ML estimates for known or invented materials (not first-principles results)

compound  symmetry  system  functional  remark  result
Cd1 Mo6 Se4 Te4  R-3  neutral Se vacancy defect (Vac(Se)), Se-rich  ML-r²SCAN+rVV10  -  formation enthalpy 2.76 eV
H6 Mn1 O6 Zn2  P1  -  ML-r²SCAN+U, with HSE06's ε∞  -  static ε_r 7.0
Zr5Si3 deposited on SiGe(110)  -  -  ML-r2SCAN  -  specific interfacial energy 0.82 J/m2
junction between InAs and In0.125Al0.625Ga0.25Sb grown on In0.1875Al0.8125As0.5Sb0.5(001)  -  -  ML-HSE06 + SOC  this method failed a lab check  barrier height for electrons going from InAs to In0.125Al0.625Ga0.25Sb 1.22 eV
strontium chromium protactinium sulfide Sr2CrPaS6  P21/c  neutral Sr vacancy defect (Vac(Sr)), Sr-rich  ML-r²SCAN+rVV10  -  formation enthalpy 7.29 eV
CaIn/a-ZrO2, with 4.5 interfacial O atoms per nm²  -  -  ML-r2SCAN  a learned potential made the glass; this method failed a lab check  effective work function 3.66 eV
V4NiP6Pd  P21/c  -  ML-HSE06  -  estimated E_gap 0.00 eV
calcium nickel nitride Ca2NiN2  I4/mmm  at 300 K  ML-r2SCAN  -  k_L (no isotope scattering) 15.7 W m-1 K-1
amorphous Zr39Al33Hf28 oxynitride with 29% N  -  -  ML-r²SCAN+rVV10  a learned potential made the glass  E 155 GPa
interface between TiN(001) and PbWO4(101)  -  -  ML-r²SCAN+rVV10 with HSE06 band edges  -  n-SBH 0.84 eV
Ba2PdZnAl6 intermetallic  R-3m  -  ML-r2SCAN  -  estimated E_gap 0.00 eV
amorphous Sb40Ge4S47Se9  -  -  ML-r2SCAN  a learned potential made the glass  static k value 20.5
ordered SrBr0.5I1.5  R-3m  Se-on-I substitution (Se(I))  ML-HSE06  further charges may be stable  acceptor level (0/1-) above E_v 1.63 eV
Ga2 N3 Si1  Pmc21  (010)-oriented surface  ML-r2SCAN  -  surface energy per unit area 1.56 J/m2
bismuth  C2/m  isolated Mn impurity  ML-r²SCAN+rVV10  -  enthalpy of solution from the pure element 0.73 eV
Cs2CdSe2  Pbam  -  ML-r²SCAN and r²SCAN+rVV10  -  electronic dielectric constant 4.11